Surrogate-model predictions

{"compound": "rhombohedral Ba2BiSbO6(0001)/rhombohedral GaGeTe(0001) interface", "method": "ML-predicted r2SCAN+rVV10", "work of separation [J/m²]": 0.3}
{"compound": "P6/mmm MgB2(10-10) on I4/mcm KInTe2(110)", "method": "ML-predicted r2SCAN+rVV10", "remark": "this method failed a lab check: work of separation", "work of separation [J/m²]": 1.36}
{"compound": "hexagonal Hf(10-10)/hexagonal YSi2(10-10) interface", "method": "ML-predicted r2SCAN+rVV10", "work of separation [J/m²]": 3.27}
{"compound": "P63/mmc AlTi4N3(0001) on Cmcm Pd3Te2(010)", "method": "ML-predicted r2SCAN+rVV10", "work of separation [J/m²]": 3.74}
{"compound": "tetragonal In(110)/rhombohedral CuRhO2(01-12) interface", "method": "ML-predicted r2SCAN+rVV10", "remark": "this method failed a lab check: work of separation", "work of separation [J/m²]": 1.71}
{"compound": "cubic LaMg3(100)/trigonal Ti3O(10-11) interface", "method": "ML-predicted r2SCAN+rVV10", "work of separation [J/m²]": 2.34}
{"compound": "hexagonal PdTe(10-10)/cubic Co3O4(100) interface", "method": "ML-predicted r2SCAN+rVV10", "remark": "this method failed a lab check: work of separation", "work of separation [J/m²]": 1.71}
{"compound": "orthorhombic HfGe2(010)/tetragonal TiAl3(001) interface", "method": "ML-predicted r2SCAN+rVV10", "work of separation [J/m²]": 4.05}
{"compound": "monoclinic BaO2H2(001)/monoclinic BiO2(111) interface", "method": "ML-predicted r2SCAN+rVV10", "work of separation [J/m²]": 1.35}
{"compound": "orthorhombic Ru5Si3(010)/hexagonal YSF(0001) interface", "method": "ML-predicted r2SCAN+rVV10", "remark": "this method failed a lab check: work of separation", "work of separation [J/m²]": 0.77}
{"compound": "Ti(0001) on a N-ended Ta2N(−12−11) substrate", "method": "ML-predicted r2SCAN+rVV10", "remark": "this method has passed no lab check, and failed one on pairs that react", "work of separation [J/m²]": 4.72}
{"compound": "tetragonal NbAs(101)/cubic Pd(100) interface", "method": "ML-predicted r2SCAN+rVV10", "work of separation [J/m²]": 3.72}
{"compound": "tetragonal V3S(110)/tetragonal TaTe4(100) interface", "method": "ML-predicted r2SCAN+rVV10", "work of separation [J/m²]": 1.28}
{"compound": "I4/mmm Bi2O2Se(103) on Pnma LaYO3(100)", "method": "ML-predicted r2SCAN+rVV10", "work of separation [J/m²]": 1.16}
{"compound": "Ni(111) on an YSi(111) substrate", "method": "ML-predicted r2SCAN+rVV10", "remark": "this method has passed no lab check, and failed one on pairs that react", "work of separation [J/m²]": 3.37}
{"compound": "trigonal TiTe2(0001)/trigonal La2O3(0001) interface", "method": "ML-predicted r2SCAN+rVV10", "remark": "this method failed a lab check: work of separation", "work of separation [J/m²]": 0.52}
{"compound": "cubic Ni(100)/cubic ScN(100) interface", "method": "ML-predicted r2SCAN+rVV10", "remark": "this method failed a lab check: work of separation", "work of separation [J/m²]": 1.9}
{"compound": "cubic Nb3Sn(110)/monoclinic Cu2SnS3(010) interface", "method": "ML-predicted r2SCAN+rVV10", "remark": "this method failed a lab check: work of separation", "work of separation [J/m²]": 3.88}
{"compound": "I4/m Ga2Te5(101) on P-3m1 Sm2O2Se(01-11)", "method": "ML-predicted r2SCAN+rVV10", "work of separation [J/m²]": 0.37}
{"compound": "hexagonal TaS2(0001)/orthorhombic FeSe2(010) interface", "method": "ML-predicted r2SCAN+rVV10", "remark": "this method failed a lab check: work of separation", "work of separation [J/m²]": 0.39}
{"compound": "Fm-3m Cu(110) on P63/mmc Na3As(10-10)", "method": "ML-predicted r2SCAN+rVV10", "remark": "this method failed a lab check: work of separation", "work of separation [J/m²]": 1.07}
{"compound": "tetragonal RbN3(001)/tetragonal CdZnTe2(112) [zincblende (110)] interface", "method": "ML-predicted r2SCAN+rVV10", "work of separation [J/m²]": 0.46}
{"compound": "tetragonal ZrH2(101)/cubic Li(110) interface", "method": "ML-predicted r2SCAN+rVV10", "work of separation [J/m²]": 1.43}
{"compound": "hexagonal Ru(10-10)/cubic InTe(110) interface", "method": "ML-predicted r2SCAN+rVV10", "work of separation [J/m²]": 2.61}
{"compound": "tetragonal CaCrO4(100)/rhombohedral KHoS2(10-14) interface", "method": "ML-predicted r2SCAN+rVV10", "work of separation [J/m²]": 0.53}
{"compound": "cubic Ac(100)/trigonal Sm2O2S(0001) interface", "method": "ML-predicted r2SCAN+rVV10", "remark": "this method failed a lab check: work of separation", "work of separation [J/m²]": 1.71}
{"compound": "cubic TmMg(100)/cubic YbHg(110) interface", "method": "ML-predicted r2SCAN+rVV10", "work of separation [J/m²]": 2.18}
{"compound": "Ga(010) on Si2N2O(110) (sinoite structure)", "method": "ML-predicted r2SCAN+rVV10", "remark": "this method failed its lab check", "work of separation [J/m²]": 1.52}
{"compound": "cubic V(110)/tetragonal La2O2Te(103) interface", "method": "ML-predicted r2SCAN+rVV10", "remark": "this method failed a lab check: work of separation", "work of separation [J/m²]": 1.85}
{"compound": "orthorhombic K2PtS2(011)/rhombohedral KLaO2(10-14) interface", "method": "ML-predicted r2SCAN+rVV10", "work of separation [J/m²]": 0.42}
{"compound": "TiSi2(010) (Fddd)/rhombohedral KLaTe2(01-12) interface", "method": "ML-predicted r2SCAN+rVV10", "remark": "this method failed a lab check: work of separation", "work of separation [J/m²]": 1.09}
{"compound": "tetragonal Ta2Si(112)/cubic Al(111) interface", "method": "ML-predicted r2SCAN+rVV10", "work of separation [J/m²]": 3.32}